# Output of a DFT surrogate for real and hypothetical materials (not first-principles results)

When F-43m ZnSe(111)A on R-3c AlF3(10-14) is calculated with ML-r²SCAN+rVV10 with HSE06 band edges, the barrier height for holes going from ZnSe to AlF3 is 6.36 eV.
When amorphous Ga0.7Ti0.3O1.65 on Ga2AsP is calculated with ML-r²SCAN with hybrid band edges (remark: a learned potential made the glass; this method failed a lab check), the CBO (barrier for electrons) is 0.46 eV.
When indium yttrium chromium oxide (InY3Cr4O12) (#6) is calculated with ML-DFT-HSE06, the predicted bandgap is 4.27 eV.
We ran ML-r²SCAN and PBEsol+U on magnesium phosphide (MgP4) (#117) and found that its high-frequency dielectric constant is 9.8.
When La3Nb4V2O18 (C2/m) is calculated with ML-DFT-HSE06, the predicted bandgap is 1.84 eV.
We ran ML-r²SCAN+rVV10 on P-3m1 Sb2Te(0001) on Pm-3m KTaO3(110) (remark: this method failed a lab check) and found that its W_sep is 0.28 J m-2.
We ran an ML model of a dielectric-dependent hybrid + SOC on the junction between BaxCa1−xTiO3 (x = 0.5) and SrZrxSn1−xO3 (x = 0.25), strained to K0.5Ag0.5TaO3 (001) (remark: this method failed a lab check) and found that its barrier height for electrons going from Ba0.5Ca0.5TiO3 to SrZr0.25Sn0.75O3 is 1.40 eV.
When the O–Co antisite pair in radium cobalt niobium oxide (Ra2CoNbO6) (#139) (charge: 0) is calculated with ML-r²SCAN+U, the swap energy ΔE_swap for two nearby atoms is 5.23 eV.
When the (40-1) face of magnesium gold fluoride (MgAu2F8) (#12) is calculated with ML-DFT-r2SCAN, the surface formation energy is 0.26 J m-2.
When the (0001) surface of Sc6MgN2 (P-3m1) is calculated with ML-DFT-r2SCAN, the work function φ is 4.01 eV.
We ran ML-DFT-r2SCAN on NbTa4Ti3Ga4Sr3AgO28 (#10) and found that its bulk modulus B is 192 GPa.
We ran ML-DFT-r2SCAN on a neutral oxygen vacancy in lanthanum tungsten oxide (La2WO6) (#19) (O-rich regime) and found that its energy of formation is 5.58 eV.
When the (010) surface of Ca4ZrN4 (P-1) (from the bulk band edges) is calculated with ML-DFT-r2SCAN, the ionization potential is 2.82 eV.
We ran ML-DFT-r2SCAN on lead aluminum tungsten oxide (Pb2AlWO6) (#225) and found that its bulk modulus B is 197 GPa.
When strontium gallium oxide (Sr2Ga2O5) (#46) (at T = 300 K) is calculated with ML-DFT-r2SCAN, the phonon thermal conductivity of the isotopically pure crystal is 3.05 W/(m·K).
When scandium antimonide (ScSb) (#216) is calculated with ML-r²SCAN+rVV10, the αV/3 at room temperature is 2.9 ×10⁻⁶ K⁻¹.
We ran ML-r²SCAN+rVV10 with HSE06 band edges on the single-layer MoS2/Rh(100) interface (remark: this method failed a lab check) and found that its n-SBH is 0.89 eV.
When Pt3Sn(111)/LaScO3(001) is calculated with ML-r²SCAN+rVV10 (remark: this method failed a lab check), the W_sep is 1.28 J m-2.
When In2TlCsBr4Cl4 (#9) is calculated with ML-r²SCAN+rVV10, the electron effective mass m* is 1.41 m_0.
When ScCu on diamond(110) is calculated with ML-DFT-r2SCAN, the interface energy per unit area is 2.66 J m-2.
When ZnV5Li4GeO15 (#5) is calculated with ML-DFT-HSE06, the predicted bandgap is 2.80 eV.
When NdBaCsTeS2 (#2) is calculated with ML-DFT-HSE06 (remark: 4f levels left out), the predicted bandgap is 2.43 eV.
We ran ML-DFT-r2SCAN on Mn3LiSe3S (#156) and found that its E_form is -0.99 eV atom⁻¹.
When ZnMnSc4La10B4 (#99) is calculated with ML-r²SCAN+rVV10, the bulk modulus B is 42.2 GPa.
When the amorphous SiO2–crystalline HfC interface is calculated with ML-DFT-r2SCAN (remark: a learned potential made the glass; this method failed a lab check), the gate electrode EWF is 4.30 eV.
We ran ML-DFT-r2SCAN on Sc3Ru2PtGa3 (P-62m) and found that its bare plasma frequency ωpl is 3.56 eV.
When a-Si20.7Y7.4Mg5.5Sc3.3O63 is calculated with an ML model of a learned potential, the mass per unit volume is 3.13 g/cm3.
We ran ML-r²SCAN+rVV10 with HSE06 band edges on cubic RuS2(100) covered by B1 MgO(100), lattice match 2 and found that its barrier height for holes going from MgO to RuS2 is -0.37 eV.
We ran ML-r²SCAN with hybrid band edges on amorphous TaO on InAs (remark: a learned potential made the glass; this method failed a lab check) and found that its CBO (barrier for electrons) is 2.42 eV.
When MgAg on c-BN(110) is calculated with ML-r²SCAN with HSE06 band edges (remark: this method failed a lab check), the n-SBH is 2.06 eV.
When the (211) face of hafnium scandium germanide (Hf2ScGe2) (#127) is calculated with ML-RPBE, the H adsorption energy (RPBE) is -1.09 eV.
When a sulfur vacancy in CrKP2Se4S3 (#5) (optimal growth conditions for forming the defect) is calculated with ML-r²SCAN with HSE06 band edges (remark: further charges may be stable), the defect formation energy at mid-gap is 0.81 eV.